Neither calculated nor measured, every value below is a machine-learned model's estimate of what the named method would find. Some random noise has been added.

At the estimated HSE06 level, the pair binding energy (neutral charge states, negative if unbound) for the nearest-neighbour configuration of an empty O lattice site and the Sb-on-N substitution in orthorhombic Si2N2O is about 1.2 eV.
Checked the estimated HSE06 binding energy (neutral pair relative to its separate neutral parts, positive if bound) for orthorhombic Si2N2O with Ta substituting for N sitting right next to an empty O lattice site and got 1.2 eV.
For W occupying one Mo site directly beside an adsorbed Al atom in monolayer MoS2, estimated HSE06 gives the pairing energy (isolated neutral defects minus neutral pair, positive if bound) as 1.5 eV.
Estimated HSE06 puts the neutral binding energy (referenced to the two isolated neutral defects, positive if pairing is favoured) for an interstitial vanadium atom and the O monovacancy in adjacent positions in the Al2O3 (C2/m) lattice at about 4.0 eV.
Turning to a single Re atom replacing W and N at a site normally held by Se on neighbouring sites in monolayer WSe2 (remark: all defects neutral), the estimated HSE06 binding energy amounts to 1.0 eV.
Q: What is the estimated HSE06 association energy (energy released on pairing, with all species neutral) for a defect pair in Sc2O3 (Ia-3) with a single As atom replacing O next to interstitial vanadium? A: about 3.53 eV.
For a system consisting of the nearest-neighbour configuration of a single Mo atom replacing Ga and substitutional B on the Ga site in GaSb (F-43m), the estimated HSE06 neutral-pair binding energy is 0.19 eV.
According to estimated HSE06, the defect-pair binding energy (all species neutral, positive for attraction) for a complex of substitutional P on the S site and a single Te atom replacing S at nearest-neighbour separation in WS2 (P63/mmc) equals 0.44 eV.
The estimated HSE06 binding energy (cost of moving the two defects far apart, all species neutral) for a single Cl atom replacing S in the first coordination shell of a single H atom replacing S in monolayer WS2 is 1.85 eV.
Our estimated HSE06 estimate of the neutral complex binding energy for the nearest-neighbour pair of the B_i defect and S at a site normally held by O in β-Ga2O3 is -0.3 eV.
The estimated HSE06 data give the pairwise binding energy for an extra Fe atom between lattice sites with Mg on the La sublattice as its nearest neighbour in La2O3 (remark: all defects neutral) as about 5.0 eV.
Using estimated HSE06, we find that the neutral-pair binding energy (positive when the pair is more stable than its separate neutral parts) for the Zn vacancy immediately neighbouring the Re-on-Zn substitution in zinc-blende ZnSe is about 2.7 eV.
Modelling Sc2O3 with the C_i defect sitting right next to the Cl-on-O substitution with estimated HSE06, one finds that the neutral complex binding energy is 2.22 eV.
Here the defect-defect binding energy for one Hf atom in an interstitial position directly beside one Bi atom in place of a host Sb atom in GaSb (remark: all defects neutral) is given by estimated HSE06 as 0.8 eV.
The value we adopt for the estimated HSE06 defect-pair binding energy (all species neutral, positive for attraction) of C on the In sublattice and O on the P sublattice side by side in InP is about 1.4 eV.
In the estimated HSE06 description of zinc-blende GaSb containing the Cr interstitial and a single As atom replacing Sb as nearest neighbours (remark: all defects neutral), the defect-defect binding energy is 0.3 eV.
